Please note that all values here are machine-learned estimates of the indicated method's results, not actual calculations or measurements. Some random noise has been added.

Estimated binding energy of the added interstitial for the defect in Si made by adding interstitial Na to the vacancy-centred P4V cluster (remark: all defects neutral) (surrogate HSE06): 3.4 eV.
The value we adopt for the surrogate r2SCAN+rVV10 work of separation (relaxed, with the impurity staying on whichever surface gives the lower energy) of β-YF3-type YF3(010) covered first with Zr at 0.62 monolayer coverage and then with NiAl(110) (remark: this method failed a lab check: a work of adhesion's change between two substrates) is 1.0 J/m2.
Note that the surrogate r2SCAN bulk-to-interface transfer energy (dopant energy at the best interface site minus that in the semiconductor) for Se on a host lattice site at the interface between RhSi and SiGe(110) (remark: an idealized interface) is -2.1 eV.
Surrogate HSE06 defect-defect binding energy for a pair of adjacent defects in wurtzite ZnO comprising the Si_O substitutional defect and B at a site normally held by Zn (remark: all defects neutral): about 1.06 eV.
In surrogate r2SCAN, the work of separation (relaxed separated slabs minus the joined interface, per unit area, with the impurity on its preferred side) associated with W(110)/V2C(111) (ζ-Fe2N structure) with 9.0 atoms/nm² of O between film and substrate (remark: not checked against measurements) is about 2.0 J/m².
This section concerns the Ag_i defect located at the Si(110)/Pt3In boundary (remark: an idealized interface), whose interfacial segregation energy in surrogate r2SCAN is -2.22 eV.
Modelling a vacancy with one Ga and three P on neighbouring lattice sites in Si (remark: all defects neutral) with surrogate HSE06, one finds that the cumulative binding energy is 6.45 eV.
Within the surrogate r2SCAN+rVV10 approximation, the relaxed separation energy per unit area for the Ba(110)/rock salt-type TiC(110) stack with 9.5e14 N atoms per square centimetre between the layers (remark: this method has passed no lab check, and failed one on pairs that react) takes the value 2.7 J/m².
Surrogate HSE06 puts the defect-pair binding energy for the first-neighbour pair formed by one N atom in an interstitial position and one Cr atom in an interstitial position in SnO (remark: all defects neutral) at 1.37 eV.
Evaluating the binding energy (energy released when two neutral defects form a neutral pair) for the N vacancy in GaN after capturing interstitial vanadium with surrogate HSE06 gives about 2.8 eV.
